Estimates, from a fitted model

For each compound: ML-estimated fundamental band gap [electron-volts]; ML-estimated formation enthalpy [eV/atom]; ML-estimated highest phonon frequency [wavenumbers]; ML-estimated polycrystalline Young's modulus [GPa]
LiTiZn3Se4, 2.06, -0.98, 382, 53
K₂CuMo₂H₁₂O₁₄, 2.96, -1.39, 2889, 34.0
Sr₀.₁₉Pd₃Co₀.₈₁O₄, 0.45, -0.93, 648, 147
Ba₂TeSe₄, 1.47, -1.37, 222, 43.4
Sm₀.₆Tb₀.₄ScO₃, 5.37, -3.89, 680, 221
Cmcm KGdZnO3, 4.50, -2.62, 617, 105
Ho₃OsO₇, 1.33, -3.08, 793, 207
Sr₀.₃₂Pb₀.₆₈S, 1.73, -1.14, 227, 72